tetragonal Sr2BeSbAs (space group I4122), at 300 K
functional: ML-r²SCAN+rVV10
isotopically pure lattice thermal conductivity: 2.94 W/(m K)

Na contact to 6H-SiC(0001)
functional: ML-r2SCAN meta-GGA
interface energy: 1.94 J/m²

monoclinic CuSi2P3 (space group Cc), Mg_Cu
functional: ML-r²SCAN with HSE06 band edges
remark: further charges may be stable
transition level above valence band (+1/0): 0.94 eV

junction between β-Al1.5In0.25Ga0.25O3 and β-Al0.25In0.25Ga1.5O3 (substrate: β-Ga2O3(−201))
functional: an ML model of a dielectric-dependent hybrid+SOC
remark: this method failed a lab check
hole barrier from the first layer into the second: -0.32 eV

cubic NaBr(100)/tetragonal Cu2ZnSnS4(100) junction
functional: ML-r²SCAN+rVV10 with HSE06 band edges
valence offset (film less substrate): -0.41 eV

Cu(111) on a rutile-structured MgF2(101) substrate
functional: ML-r²SCAN+rVV10 with HSE06 band edges
electron barrier: 3.37 eV

Ba7HoCu16O16 (space group I-42m)
functional: ML-HSE06 hybrid DFT
remark: 4f levels left out
predicted band gap: 0.00 eV

amorphous Ca81Y19 oxide
functional: ML-r²SCAN+rVV10
remark: a learned potential made the glass
Young's modulus: 75 GPa